Machine-learning estimates, not calculations

surrogate r2SCAN+rVV10 predicts that TiTc(110) covered by PdCu₃(111) has a work of separation of 4.13 J m-2.
surrogate r2SCAN+rVV10 predicts that CaZnF₄(112) covered by GeS(100) has a work of separation of 0.34 J m-2.
surrogate r2SCAN+rVV10 predicts that Ba₂PCl(10-14) covered by Ta₅B₆(010) (remark: this method failed a lab check: work of separation) has a work of separation of 1.97 J m-2.
surrogate r2SCAN+rVV10 gives rhombohedral LaAlO₃(11-20) covered by cubic GaN(100) a work of separation of 2.93 J m-2.
surrogate r2SCAN+rVV10 predicts that TbHg(110) covered by PdHg(101) has a work of separation of 2.21 J m-2.
surrogate r2SCAN+rVV10 gives Au(100) covered by Ni₂Si(001) a work of separation of 2.97 J m-2.
surrogate r2SCAN+rVV10 gives Fm-3m LaH2(110) on R-3m LiPb(01-12) a work of separation of 1.04 J m-2.
surrogate r2SCAN+rVV10 gives NbRh₃(100) covered by Zn(0001) a work of separation of 3.7 J m-2.
surrogate r2SCAN+rVV10 gives SrHfO₃(010) covered by CoAl₂O₄(100) a work of separation of 2.37 J m-2.
surrogate r2SCAN+rVV10 gives Pm-3m ThTe(111) on Fm-3m Cu(110) a work of separation of 2.64 J m-2.
surrogate r2SCAN+rVV10 predicts that the KCl(110) (rock salt structure)–Al(111) interface (remark: this method failed a lab check: a work of adhesion's change between two substrates) has a work of separation of 0.37 J m-2.
surrogate r2SCAN+rVV10 gives Na₂Se(111) covered by Sb(0001) (remark: this method failed a lab check: work of separation) a work of separation of 0.25 J m-2.
surrogate r2SCAN+rVV10 predicts that LaZn₅(10-10) covered by Fe₂B(101) has a work of separation of 3.05 J m-2.
surrogate r2SCAN+rVV10 gives Li₂Te(110) covered by BiFeO₃(11-20) a work of separation of 1.02 J m-2.
surrogate r2SCAN+rVV10 gives Al(110) covered by TaSi₂(10-11) a work of separation of 2.34 J m-2.
surrogate r2SCAN+rVV10 predicts that ThTe(110) covered by WSi₂(001) has a work of separation of 2.6 J m-2.